Estimates for ideal, clean interfaces

ML-estimated r2SCAN+rVV10 gives trigonal La<sub>2</sub>O<sub>2</sub>Se (01-11) on an orthorhombic Sr<sub>2</sub>Ge (001) substrate a work per unit area to separate the interface into two free surfaces of 0.7 J m-2.
ML-estimated r2SCAN+rVV10 gives cubic Co<sub>2</sub>MnSi (111) on a fcc Pt (110) substrate a work per unit area to separate the interface into two free surfaces of 5 J m-2.
ML-estimated r2SCAN+rVV10 predicts that P4/mbm Hf3Si2(110) on R-3m PdCoO2(01-12) has a work per unit area to separate the interface into two free surfaces of 4 J m-2.
ML-estimated r2SCAN+rVV10 gives hcp Lu (0001) on a cubic MgS (100) substrate (remark: this method failed a lab check: work of separation) a work per unit area to separate the interface into two free surfaces of 1.4 J m-2.
ML-estimated r2SCAN+rVV10 predicts that cubic NiAl (111) on a bcc Li (100) substrate has a work per unit area to separate the interface into two free surfaces of 2.5 J m-2.
ML-estimated r2SCAN+rVV10 predicts that orthorhombic Cu<sub>2</sub>GeTe<sub>3</sub> (101) on a cubic La (111) substrate has a work per unit area to separate the interface into two free surfaces of 2.2 J m-2.
ML-estimated r2SCAN+rVV10 gives tetragonal MoO<sub>2</sub> (001) on a hexagonal Ti<sub>2</sub>InN (0001) substrate a work per unit area to separate the interface into two free surfaces of 4 J m-2.
ML-estimated r2SCAN+rVV10 predicts that cubic FeCo (110) on a TaN (10-10) (P-62m) substrate has a work per unit area to separate the interface into two free surfaces of 4.1 J m-2.
ML-estimated r2SCAN+rVV10 gives hexagonal PtSn (10-11) on a NiAs-type RhTe (10-11) substrate a work per unit area to separate the interface into two free surfaces of 2.7 J m-2.
ML-estimated r2SCAN+rVV10 predicts that hexagonal Ti<sub>5</sub>Si<sub>3</sub> (0001) on a cubic Cs<sub>2</sub>PbCl<sub>6</sub> (111) substrate (remark: this method failed a lab check: work of separation) has a work per unit area to separate the interface into two free surfaces of 2.4 J m-2.
ML-estimated r2SCAN+rVV10 gives Fm-3m SrCl2(111) on I-42d CuGaS2(101) a work per unit area to separate the interface into two free surfaces of 0.3 J m-2.
ML-estimated r2SCAN+rVV10 predicts that P-6m2 TaN(10-10) on Im-3m V(110) has a work per unit area to separate the interface into two free surfaces of 4.7 J m-2.
ML-estimated r2SCAN+rVV10 gives cubic AlAs (100) on a tetragonal LaOBr (001) substrate a work per unit area to separate the interface into two free surfaces of 0.5 J m-2.
ML-estimated r2SCAN+rVV10 gives WC-type MoP (0001) on an orthorhombic RuB<sub>2</sub> (100) substrate a work per unit area to separate the interface into two free surfaces of 4.9 J m-2.
ML-estimated r2SCAN+rVV10 predicts that rhombohedral CuGaO<sub>2</sub> (11-20) on a tetragonal Bi<sub>2</sub>O<sub>2</sub>Te (101) substrate has a work per unit area to separate the interface into two free surfaces of 0.8 J m-2.
ML-estimated r2SCAN+rVV10 gives monoclinic TaSb<sub>2</sub> (20-1) on a monoclinic TaAs<sub>2</sub> (20-1) substrate a work per unit area to separate the interface into two free surfaces of 1.2 J m-2.
ML-estimated r2SCAN+rVV10 predicts that C40 NbGe<sub>2</sub> (10-11) on a monoclinic As<sub>2</sub>Te<sub>3</sub> (100) substrate (remark: this method failed a lab check: work of separation) has a work per unit area to separate the interface into two free surfaces of 0.8 J m-2.
ML-estimated r2SCAN+rVV10 predicts that P42/nmc ZrO2(101) on P-3m1 MgO2H2(0001) has a work per unit area to separate the interface into two free surfaces of 0.5 J m-2.
ML-estimated r2SCAN+rVV10 gives palmierite-type Sr<sub>3</sub>V<sub>2</sub>O<sub>8</sub> (0001) on a hexagonal BeO (0001)B substrate a work per unit area to separate the interface into two free surfaces of 2 J m-2.
ML-estimated r2SCAN+rVV10 predicts that TiN(001) on Ga2O3(0001) (corundum structure) (remark: this method failed a lab check: a work of adhesion's change between two substrates) has a reversible work per unit area to separate the interface into two free surfaces of 1.1 J m-2.
ML-estimated r2SCAN+rVV10 predicts that cubic SnF<sub>3</sub> (111) on a rhombohedral Tl<sub>2</sub>O (0001) substrate has a work per unit area to separate the interface into two free surfaces of 0.3 J m-2.
ML-estimated r2SCAN+rVV10 gives CsCl-type ThTe (110) on a tetragonal ZnGa<sub>2</sub>Se<sub>4</sub> (100) substrate (remark: this method failed a lab check: work of separation) a work per unit area to separate the interface into two free surfaces of 1 J m-2.
ML-estimated r2SCAN+rVV10 gives cubic Ca (110) on a cubic SrCl<sub>2</sub> (110) substrate (remark: this method failed a lab check: work of separation) a work per unit area to separate the interface into two free surfaces of 0.5 J m-2.
ML-estimated r2SCAN+rVV10 gives P4/mmm PdHg(101) on P-4m2 InGaAs2(001) [zincblende (100)] (remark: this method failed a lab check: work of separation) a work per unit area to separate the interface into two free surfaces of 1.2 J m-2.
ML-estimated r2SCAN+rVV10 predicts that orthorhombic YGe<sub>3</sub> (021) on a Cu3Au-type PaIr<sub>3</sub> (110) substrate has a work per unit area to separate the interface into two free surfaces of 3.9 J m-2.
ML-estimated r2SCAN+rVV10 gives hexagonal Zr<sub>5</sub>Al<sub>3</sub>C (0001) on a cubic CoAl (111) substrate a work per unit area to separate the interface into two free surfaces of 4.9 J m-2.
ML-estimated r2SCAN+rVV10 gives P4mm BaTiO3(100) on F-43m TiNiSn(110) a work per unit area to separate the interface into two free surfaces of 1.9 J m-2.
ML-estimated r2SCAN+rVV10 predicts that orthorhombic ScGe<sub>2</sub> (001) on a tetragonal Cu<sub>2</sub>WS<sub>4</sub> (001) substrate (remark: this method failed a lab check: work of separation) has a work per unit area to separate the interface into two free surfaces of 0.5 J m-2.
ML-estimated r2SCAN+rVV10 gives bcc Cr (100) on a cubic LaPb<sub>3</sub> (110) substrate a work per unit area to separate the interface into two free surfaces of 1.8 J m-2.
ML-estimated r2SCAN+rVV10 predicts that perovskite Ti<sub>3</sub>AlC (100) on a post-perovskite CaPtO<sub>3</sub> (110) substrate (remark: this method failed a lab check: work of separation) has a work per unit area to separate the interface into two free surfaces of 5.4 J m-2.
ML-estimated r2SCAN+rVV10 predicts that cubic SrTiO<sub>3</sub> (100) on a cubic ScAuSn (110) substrate has a work per unit area to separate the interface into two free surfaces of 1.6 J m-2.
ML-estimated r2SCAN+rVV10 predicts that P63/mmc Hf(10-11) on C2/m Hf2Te(001) has a work per unit area to separate the interface into two free surfaces of 2.3 J m-2.